Neural-network predictions for materials that may not exist (not first-principles results):

formula  symmetry  system  theory  result
PdGaB  Cmcm, #63  -  ML-r²SCAN  v<sub>t</sub> 2.59 km/s
In<sub>4</sub>Ag<sub>2</sub>Zr<sub>3</sub>  C2/m, #12  -  ML-r²SCAN  highest plasma frequency ω<sub>p</sub> in any direction 3.85 eV
Sn<sub>2</sub>Ti<sub>3</sub>O<sub>8</sub>  R-3m, #166  -  ML-r²SCAN  v<sub>t</sub> 2.35 km/s
ordered Hf<sub>2.625</sub>Zr<sub>0.375</sub>Mg<sub>2</sub>Ga<sub>4</sub>  I4/mmm, #139  -  ML-r²SCAN  optical absorption per unit volume of a small spherical particle in water between 700 and 1350 nm 4.38 μm²/μm³
TeZrS<sub>6</sub>  Pm, #6  -  ML-r2SCAN+rVV10 and r2SCAN  electron polaron mass 0.83 m_e
Cu<sub>2</sub>Mg<sub>3</sub>Ga<sub>2</sub>  Cmmm, #65  neutral magnesium monovacancy, Mg-rich growth conditions  ML-r²SCAN  change in total magnetization -0.01 Bohr magnetons
Ra2Sc2O5  Ima2  -  ML-PBE0  estimated minimum direct band gap 4.90 eV
SnGa<sub>4</sub>Au<sub>3</sub>Cu<sub>2</sub>  Pm, #6  -  ML-r²SCAN  maximum ρλ over the transport axes 18.6 ×10⁻¹⁶ Ω m²